Rough figures, taken from calculations and perturbed at random

With approximate HSE06, we obtain for a complex of a Zn_Si substitution and a Cu interstitial in c-Si a binding energy associated with Zn_Si(-1) + Cu_i(+1) → Zn_Si–Cu_i(0) of 0.9 eV.
With approximate HSE06, we obtain for substitutional germanium on the aluminum sublattice next to a S_N substitution in w-AlN a ε(0/-1) − E_V of 5.12 eV.
With approximate HSE06, we obtain for the Sr-on-Hf substitution and one Sc atom in place of a host Hf atom on neighbouring sites in HfZrO4 (Pc) (an ordered alloy) (remark: the host may rearrange around Sc_Hf–Sr_Hf(+2); the host may rearrange around Sr_Hf(+2)) a binding energy (positive if they attract) (Sc_Hf(0) + Sr_Hf(+2) → Sc_Hf–Sr_Hf(+2)) of 0.48 eV.
Calculations on a complex of aluminum on the magnesium site and nitrogen at an oxygen site in rock-salt MgO with approximate HSE06 yield a binding energy for all-neutral constituents of 4.37 eV.
With approximate HSE06, we obtain for the nearest-neighbour configuration of substitutional F on the O site and an empty Hf lattice site in polar orthorhombic HfO2 (remark: F_O–v_Hf(-5) may not be converged; F_O–v_Hf can rearrange into a lower defect; v_Hf(-4) may not be converged; v_Hf can rearrange into a lower defect) a binding energy (positive if they attract) (F_O(-1) + v_Hf(-4) → F_O–v_Hf(-5)) of 0.87 eV.
Calculations on Hf migration by the interstitial mechanism in AlAs (F-43m) (zinc-blende, charge +1, unpaired electrons: 3) with approximate r2SCAN (remark: If the spin changes on the way, to 1 unpaired electrons, the barrier in r2SCAN could be as low as 1.39 eV) yield an activation energy for migration (in all three dimensions) of 2.3 eV.
With approximate HSE06, we obtain for the Al_Zn-Al_Zn complex in zinc-blende ZnS a binding energy (positive if they attract) (between neutral defects) of -0.1 eV.
Calculations on a nearest-neighbor pair of an O vacancy and a vacancy on the Al site in α-Al2O3 with approximate HSE06 (remark: v_Al–v_O(+3) can rearrange into a lower defect; the host may rearrange around v_Al–v_O(+3); the host may rearrange around v_Al–v_O(+2)) yield a transition level above valence band (+3/+2) of 0.51 eV.
With approximate HSE06, we obtain for the nearest-neighbour configuration of a vacancy on the In sublattice and C at a site normally held by P in zinc-blende InP (remark: C_P–v_In(0) can rearrange into a lower defect; C_P–v_In can rearrange into a lower defect; v_In(0) can rearrange into a lower defect; the host may rearrange around v_In(0); v_In can rearrange into a lower defect) a fixed-charge binding energy for C_P(-1) + v_In(0) + h⁺ → C_P–v_In(0) of 2.17 eV.
Calculations on a vacancy on the O sublattice immediately neighbouring a single Ca atom replacing Ga in β-Ga2O3 with approximate HSE06 yield an energy gain upon Ca_Ga(-1) + v_O(0) → Ca_Ga–v_O(-1) of 0.43 eV.
With approximate HSE06, we obtain for a complex of the Si_N substitutional defect and the Ti_Si substitutional defect at nearest-neighbour separation in β-Si3N4 (remark: some electrons of Si_N–Ti_Si(-3) may be the host's own) a defect-pair binding energy for Si_N(-1) + Ti_Si(-2) → Si_N–Ti_Si(-3) of -0.24 eV.
Calculations on a magnesium atom occupying a scandium site next to magnesium in place of one scandium atom in bixbyite Sc2O3 with approximate HSE06 (remark: the host may rearrange around Mg_Sc–Mg_Sc(+2); the host may rearrange around Mg_Sc–Mg_Sc(+1)) yield a +2/+1 level below the conduction band minimum of 5.49 eV.